K₃GdS₃O₁₂ (Ibca, no. 73) by ML-r2SCAN -> E_form -2.20 eV atom⁻¹
SrGeWO₆ (P312, no. 149) by ML-r²SCAN+rVV10 -> E_form -2.49 eV atom⁻¹
Ni2VGa (Fm-3m) by ML-r2SCAN -> E_form -0.31 eV atom⁻¹
C₁₀H₁₄Au₂IN (P1̄, no. 2) by ML-r²SCAN+rVV10 -> E_form -0.04 eV atom⁻¹
CsLaSnTe₄ (Pnma, no. 62) by ML-r2SCAN -> E_form -1.12 eV atom⁻¹
Cd₁₆PdTi₁₅O₄₈ (Fm3̄m, no. 225) by ML-HSE06 -> E_form -2.24 eV atom⁻¹
BaAl₂Ge (P2₁/m, no. 11) by ML-r2SCAN -> E_form -0.41 eV atom⁻¹
C₅H₅BeIN₆O (P2₁/c, no. 14) by ML-r²SCAN+rVV10 -> E_form -0.17 eV atom⁻¹